Estimated by a model fitted to DFT

1. monoclinic HfO2 [P21/c], nearest-neighbour configuration of Ba substituting for Hf and the Fe_Hf substitutional defect: ML-predicted HSE06 binding energy in the neutral charge state 1.2 eV